Machine-learning estimates for known or invented materials (not simulated directly):

ML-r²SCAN with HSE06 band edges gives Na on Ge's site in SrCu2GeS4 (space group P3221) (in the growth that favours it most) (remark: further charges may be stable) a defect formation energy with EF halfway between the VBM and CBM of 2.1 eV.